Output of a DFT surrogate for materials that may not exist:

Within ML-r2SCAN meta-GGA, a (001) slab of gadolinium magnesium hafnium oxide Gd₂MgHfO₆ in #11 is found to have an ionization energy of 5.92 eV.

Within ML-r2SCAN meta-GGA, a (100) slab of cesium sodium yttrium fluoride Cs₂NaYF₆ in #225 is found to have an ionization energy of 7.14 eV.

Within ML-r2SCAN+rVV10, an ordered ZnTe₀.₅Se₀.₅(110) slab in #33 is found to have an ionization energy of 5.70 eV.

Within ML-r2SCAN+rVV10, the (110) surface of Ca2BaH2F4 in I-42m is found to have an ionization energy of 5.31 eV.

A (20-1) slab of gallium bismuth telluride GaBi₅Te₈ in #12 was studied in ML-r2SCAN meta-GGA, where its ionization energy equals 5.00 eV.

a BaSc₂(SO₃)₄(010) slab in #2 was studied in ML-r2SCAN meta-GGA, where its ionization energy equals 6.49 eV.

Within ML-r2SCAN+rVV10, the (001) surface of TlSeH in P21/m is found to have an ionization energy of 4.63 eV.

Within ML-r2SCAN+rVV10, an ordered Mg₀.₅Cd₀.₅S(001) slab in #115 is found to have an ionization energy of 6.21 eV.